Estimates for ideal, clean interfaces

## R-3m KYS2(0001) on I4/mmm Ba2SnO4(001)
estimated r2SCAN+rVV10 results
ideal work of separation: 0.4 J/m2

## V(110) on Mo5Si3(101) (W5Si3 structure)
estimated r2SCAN+rVV10 results
remark: this method has passed no lab check, and failed one on pairs that react
ideal work of separation: 5.2 J/m2